Estimates, from a fitted model

# ML-estimated highest phonon frequency [cm⁻¹]; ML-estimated melting point T_m [K]
Ba3Ho2TeO5: 610, 2075
NaSmC2: 1200, 1607
BaTiS2.85Se0.15: 400, 1497
LaMnO2: 480, 1952
NaCr4InS8 (space group F-43m): 400, 1556
CoS1.82Te0.18: 410, 1251
Nd15Al19B14: 600, 1569
NbErO4: 820, 2079